Estimates for ideal, clean interfaces

## PtSb(10$\bar{1}$0) grown on hexagonal NbN(10$\bar{1}$1)
estimated r²SCAN+rVV10 results
ideal work of separation: 2.3 J/m²

## Os(0001) grown on Ta$_{4}$AlC$_{3}$(0001)
estimated r²SCAN+rVV10 results
ideal work of separation: 5.9 J/m²

## Pbcn W2C(101) on P63/mmc LaSeF(0001)
estimated r²SCAN+rVV10 results
remark: this method failed a lab check: work of separation
ideal work of separation: 1.4 J/m²

## Cmcm YSi(111) on I4/mcm Ta2B(101)
estimated r²SCAN+rVV10 results
ideal work of separation: 3.4 J/m²

## C2/m Sr2Ru3O10(10-1) on Fm-3m LuS(100)
estimated r²SCAN+rVV10 results
ideal work of separation: 4.2 J/m²

## Sr$_{2}$Nb$_{2}$O$_{7}$(010) grown on CdSiAs$_{2}$(101)
estimated r²SCAN+rVV10 results
ideal work of separation: 0.4 J/m²

## Co$_{2}$FeAl(110) grown on hexagonal Si$_{3}$N$_{4}$(10$\bar{1}$0)
estimated r²SCAN+rVV10 results
remark: this method failed a lab check: work of separation
ideal work of separation: 2.7 J/m²

## B-ended aluminium diboride-structured TiB$_{2}$(0001) with an Au(001) overlayer
estimated r²SCAN+rVV10 results
remark: this method has passed no lab check, and failed one on pairs that react
ideal work of separation: 2.9 J/m²

## HfIr$_{3}$(100) grown on TiRu(100)
estimated r²SCAN+rVV10 results
ideal work of separation: 6.3 J/m²

## AuSn$_{4}$(001) grown on TmIn$_{3}$(110)
estimated r²SCAN+rVV10 results
ideal work of separation: 1.5 J/m²

## Pbcm TlF(001) on Pnma SrZnO2(001)
estimated r²SCAN+rVV10 results
ideal work of separation: 1.4 J/m²

## Hf$_{2}$S(0001) grown on WSi$_{2}$(110)
estimated r²SCAN+rVV10 results
ideal work of separation: 4.4 J/m²

## FeF$_{2}$(101) grown on BAs(110)
estimated r²SCAN+rVV10 results
ideal work of separation: 1.4 J/m²

## VB(111) grown on Ba$_{2}$ZrO$_{4}$(001)
estimated r²SCAN+rVV10 results
remark: this method failed a lab check: work of separation
ideal work of separation: 1.2 J/m²

## TaS$_{2}$(0001) grown on Mg$_{4}$Nb$_{2}$O$_{9}$(0001)
estimated r²SCAN+rVV10 results
remark: this method failed a lab check: work of separation
ideal work of separation: 0.6 J/m²

## Pd$_{4}$S(110) grown on V$_{2}$AlC(0001)
estimated r²SCAN+rVV10 results
ideal work of separation: 4.9 J/m²

## FeRh(110) grown on Zn$_{2}$SnO$_{4}$(010) [spinel (110)]
estimated r²SCAN+rVV10 results
remark: this method failed a lab check: work of separation
ideal work of separation: 3.7 J/m²

## P63/mmc Hf(10-11) on P63mc GaN(0001)B
estimated r²SCAN+rVV10 results
remark: this method failed a lab check: work of separation
ideal work of separation: 4.2 J/m²

## IrGe(001) grown on Ru(0001)
estimated r²SCAN+rVV10 results
ideal work of separation: 3.6 J/m²

## Ca(001) on CaMoO4(001) (scheelite structure)
estimated r²SCAN+rVV10 results
remark: this method failed a lab check: a work of adhesion's change between two substrates
ideal work of separation: 1.4 J/m²

## CaAg(001) grown on RuIn$_{3}$(101)
estimated r²SCAN+rVV10 results
remark: this method failed a lab check: work of separation
ideal work of separation: 1.8 J/m²

## Pb(111) on SiO2(001) (α-cristobalite structure)
estimated r²SCAN+rVV10 results
remark: this method failed a lab check: a work of adhesion's change between two substrates
ideal work of separation: 0.8 J/m²

## CoAl$_{2}$O$_{4}$(111) grown on Al$_{4}$C$_{3}$(0001)
estimated r²SCAN+rVV10 results
ideal work of separation: 0.8 J/m²

## Tc(10$\bar{1}$0) grown on Cr$_{3}$Si(111)
estimated r²SCAN+rVV10 results
ideal work of separation: 5.4 J/m²